# ML estimates for known or invented materials

ML-r2SCAN+rVV10 predicts that bilayer CuBiP2Se6 (space group 148) (remark: this method failed a lab check) has a separation energy per unit area of 0.271 J/m². ML-r2SCAN+rVV10 predicts that BL YHBr (remark: this method failed a lab check) has a separation energy per unit area of 0.223 J/m². ML-r2SCAN+rVV10 gives BL NiSiSe3 (remark: this method failed a lab check) a separation energy per unit area of 0.283 J/m². ML-r2SCAN+rVV10 gives BL HfTe4Br (remark: this method failed a lab check) a separation energy per unit area of 0.309 J/m².